Calculated results with some random noise added

approximate HSE06 predicts that a vacancy of N next to interstitial H in h-BN has a fixed-charge binding energy (q = +2) of -0.25 eV. approximate HSE06 gives the nearest-neighbour pair of substitutional Ba on the Hf site and F at an interstitial site in monoclinic HfO2 (remark: Ba_Hf–F_i can rearrange into a lower defect; F_i can rearrange into a lower defect) a binding energy (positive if they attract) (Ba_Hf(-2) + F_i(-1) → Ba_Hf–F_i(-3)) of 0.14 eV. approximate HSE06 gives germanium on the aluminum site next to a Zr_Al substitution in wurtzite AlN (space group P63mc) (remark: the host may rearrange around Ge_Al–Zr_Al(-2)) a binding energy (positive if they attract) (Ge_Al(-1) + Zr_Al(-1) → Ge_Al–Zr_Al(-2)) of 1.06 eV. approximate HSE06 predicts that an O vacancy beside Al in place of one Hf atom in Hf0.5Zr0.5O2 in hafnia's polar orthorhombic form, with Hf and Zr in alternate (001) planes has a binding energy (positive if they attract) (Fermi level at mid-gap) of 1.47 eV. approximate HSE06 gives substitutional F on the O site directly beside substitutional La on the Zr site in monoclinic ZrO2 (space group P21/c) an energy lowering upon pairing, F_O(+1) + La_Zr(0) → F_O–La_Zr(+1) of -0.07 eV. approximate HSE06 predicts that Al on Si's site next to Mg on Si's site in 4H-SiC has a defect-pair binding energy for Al_Si(-1) + Mg_Si(-2) → Al_Si–Mg_Si(-3) of -1.09 eV. approximate HSE06 predicts that the O monovacancy and Hf occupying one Al site on neighbouring sites in α-Al2O3 (space group R-3c) has a binding energy (positive if they attract) (Hf_Al(-1) + v_O(-1) → Hf_Al–v_O(-2)) of 3.5 eV. approximate HSE06 predicts that B on Si's site next to Mg on Si's site in β-Si3N4 (space group P63/m) has a reaction energy gain for B_Si(0) + Mg_Si(0) → B_Si–Mg_Si(0) of 1.27 eV.